Surrogate-model predictions

Formula  Space group  System  Functional  Result
cubic BN  -  nearest-neighbor pair of a copper interstitial and a C_N substitution  ML-HSE06  charge-conserving binding energy for C_N(-1) + Cu_i(+1) → C_N–Cu_i(0) 1.51 eV
monoclinic ZrO2  -  K_Zr-W_Zr pair  ML-HSE06  equilibrium binding energy at mid-gap 1.67 eV
HfZrO4  Pc  O at an interstitial site as a nearest neighbour of the Be-on-Hf substitution, an ordered alloy  ML-estimated HSE06  reaction energy gain for Be_Hf(0) + O_i(0) → Be_Hf–O_i(0) 2.02 eV
4H-SiC  P63mc  nickel atom occupying a silicon site paired with an extra, interstitial fluorine atom  ML-estimated HSE06  equilibrium binding energy at the conduction band's bottom -0.5 eV
hexagonal La2O3  P-3m1  Ca on La's site next to Ti on La's site  ML-HSE06  complex binding energy with E_F at mid-gap 0.3 eV
zinc-blende BAs  -  nearest-neighbor pair of silicon in place of one boron atom and calcium on the boron site  surrogate HSE06  binding energy of the pair in charge state 0 0.4 eV
diamond cubic Si  -  nearest-neighbor pair of a H_i interstitial and Mg on the Si site  estimated HSE06  binding energy of the 0 complex 1.48 eV
wurtzite ZnO  -  vacancy of O next to interstitial N  ML-estimated HSE06  binding energy (positive if they attract) (v_O(+2) + N_i(-1) → v_O–N_i(+1)) 2.61 eV